# Values estimated by a neural network for real and hypothetical materials

P4/nmm AgLaOS(001)/C2/m Al$_{2}$O$_{3}$(100) heterojunction by ML-r²SCAN+rVV10 with HSE06 band edges -> barrier height for holes going from AgLaOS to Al$_{2}$O$_{3}$ 3.56 eV
R-3c AlF3(0001) on F-43m ZnTe(111)B, fit 2 by ML-r²SCAN+rVV10 with HSE06 band edges -> barrier height for holes going from AlF$_{3}$ to ZnTe -6.69 eV
P2$_{1}$/m HfS$_{3}$(001)/F$\bar{4}$3m ZnTe(110) heterojunction by ML-r²SCAN+rVV10 with HSE06 band edges -> barrier height for holes going from HfS$_{3}$ to ZnTe -1.27 eV
F$\bar{4}$3m ZnS(110)/Fd$\bar{3}$m Ge(100) heterojunction by ML-r²SCAN+rVV10 with HSE06 band edges -> barrier height for holes going from ZnS to Ge -2.02 eV